Crystal & Symmetry & Method & Result \\
\hline
SbAs$_{5}$ (110) & Pna2$_{1}$, no. 33 & ML-r2SCAN+rVV10 & ionisation energy 4.94 eV \\
V$_{7}$Ir & I4/mmm, no. 139 & ML-r2SCAN & bulk modulus B 227 GPa \\